Surrogate-model predictions for possibly hypothetical materials.

Formula & Symmetry & Case & Functional & Result \\
\hline
NaMgIrH₆ & R-3m & - & ML-r2SCAN meta-GGA & energy of formation -0.44 eV/atom \\
Li₅LuSe₄ & Cmc2₁ & (511) face & ML-r²SCAN+rVV10 & ionization energy 5.24 eV \\
VSe₂/1L GeS junction & - & - & ML-r²SCAN+rVV10 & unrelaxed work of separation 0.33 J/m² \\
Hf₄FeNiRh₄N₄ & Pm & - & ML-r2SCAN meta-GGA & shear modulus 100 GPa \\